formula, space group, system, functional, remark, trap level Et − Ev (+1/0) [eV]
KBa3NpS6, "R-3c, No. 167", hydrogen interstitial defect (H(i)), ML-DFT-HSE06, further charges may be stable, 1.30
LaBiCu2S2Se2, "P4mm, No. 99", Dy replacing Cu, ML-r2SCAN with HSE06 band edges, further charges may be stable; 4f levels left out, 1.10
RbBaInP2, "C2/m, No. 12", native rubidium interstitial (Rb(i)), ML-r2SCAN+rVV10 with HSE06 band edges, further charges may be stable, 1.43
Mg4ZrN4, "P-1, No. 2", sulfur on the nitrogen site (SN), ML-r2SCAN with HSE06 band edges, further charges may be stable, 2.36